ML estimates

According to ML-r2SCAN, HfGe5Mo6 (Immm) has an optical reflectivity R at 450 nm of 49.4 %.

According to ML-r2SCAN, MgCu6GeAs3 (P-6m2) has an optical reflectivity R at 450 nm of 49.6 %.

According to ML-r2SCAN, Tb5Zn4Tl (P4/mmm) has an optical reflectivity R at 450 nm of 52.9 %.

At the ML-r2SCAN level, Ca3PdCo8 (R-3m) shows an optical reflectivity R at 450 nm of 55.7 %.